Estimates, from a fitted model

Columns: ML-estimated band gap [eV]; ML-estimated bulk modulus K [GPa]; ML-estimated thermal conductivity [W/(m K)]; ML-estimated Debye temperature θ_D [K]; ML-estimated volume per atom V₀ [Å³ per atom]
Bi₂MgSTe₃: 0.45 37.1 0.68 180 30
Sn0.22Pb0.78Se: 0.05 51 1.3 177 28
CsLa2Ag3Se5 (Cmcm): 2.0 38.3 0.53 185 28
Ga2SmBiO6: 3.0 124 1.9 379 12.9
Cs2PtSe8: 1.5 17.4 0.69 145 31
Y₃Cu₀.₇SiAg₀.₃S₇: 2.6 75 1.1 329 20
Be₂P₃SbSn₂: 1.2 71 9 374 21
Bi1.4Cr0.6Se3: 0.27 41.6 0.72 181 26
Ga1.79Cu0.21S2.8: 2.6 54 3.0 311 21
Ba0.98Cu0.02Au2O4: 1.9 103 3.5 251 15.0
Y2Ir2O5Se2 (I4/mmm): 1.0 126 5.3 284 14.7
CuFe0.98Zn0.02S2 (I-42d): 0.54 74 10 299 18.2
AgAlBaTe₃: 1.7 30.7 0.63 171 32
TlBr3 (P21/c): 2.2 12.1 0.42 103 34
NaBi0.85In0.15Se2: 0.9 34.2 0.53 197 27
Co0.3Mg0.7FeBO4: 2.2 168 5.9 636 9.5
NaS₄TaZn (I4̄, no. 82): 2.5 23.7 1.3 198 23
Sr3Mg2Sc2N2O5: 3.3 117 2.9 521 13.6
Mn0.3Zn0.7GeN2: 2.8 171 11 531 12.0
KAg2PSe4 (I-42m): 2.1 35.6 0.47 170 26
InKO₈Te₃: 4.0 33.3 1.3 240 16.8
HfK₂O₄Pb: 3.3 63 1.6 277 17.2
Zn₀.₉₆Fe₀.₀₄O (P6₃mc, no. 186): 3.3 143 18 422 12.0
CsSm₀.₆Nd₀.₄S₂: 3.4 43.2 1.3 235 30
F₁₃Rb₂S₂Sc: 6.3 12.4 1.0 194 16.3
Ga₄.₈₁Sb₂₁.₁₉S₃₈: 1.7 30.5 1.0 222 24
CsBr₀.₉₅I₀.₀₅: 6.8 15.5 0.80 144 40
Ta0.7Hf0.3N0.5O1.5: 2.3 241 4.1 459 11.3
Al₂.₃₁B₄.₆₉C₃N₃: 2.2 201 22 991 8.9
AgB₀.₉₈Al₀.₀₂S₂: 3.4 82 1.1 276 16.7
Ba2Sb4S2I2O5: 2.7 27.8 0.9 185 24
Br₈Ga₂O₂₆PtTl₂: 3.1 27.7 1.7 222 15.3